Estimates, from a fitted model

Columns: ML-estimated shear modulus μ [GPa]; ML-estimated modulus of compression [GPa]; ML-estimated point of fusion [K]
AlNi2B2 | 100 190 1492
Zr3Si0.08Ge0.92C2 | 120 170 2643
Zr₂.₄Ni₂Sn₀.₆ | 53 140 1669
Cu₂AlNbO₆ | 49 100 1704
ZrFe | 65 140 1805
Lu₈Ti | 28 52 1628
EuSi₃ | 53 78 1359
TiIr0.364C0.546 | 120 230 2371